A fitted model's guesses for materials that may not exist

Calculations on trigonal Sc24Bi2Sb15Te2 [P3m1, trigonal] with ML-DFT-r2SCAN yield a resistivity at 300 K of 69 μΩ cm.

With ML-DFT-r2SCAN, we obtain for tetragonal Sr4AgZn [P4/mmm, tetragonal] a resistivity at 300 K of 28.5 μΩ cm.

Calculations on Mg2PdGa8 [Cmc21] with ML-DFT-r2SCAN yield a resistivity at 300 K of 28.6 μΩ cm.

With ML-PBEsol+SOC, we obtain for hexagonal Ti5SiSb3 [P63/mcm, hexagonal] a resistivity at 300 K of 67 μΩ cm.